At the ML-r2SCAN+U level, rhombohedral CdSnO3 (cadmium tin oxide) (R-3, rhombohedral) (remark: without LO-TO splitting) shows a highest-frequency Γ mode without LO–TO splitting of 625 cm-1.

According to ML-r2SCAN, La6AsO12 (R-3) (remark: without LO-TO splitting) has a highest-frequency Γ mode without LO–TO splitting of 623 cm-1.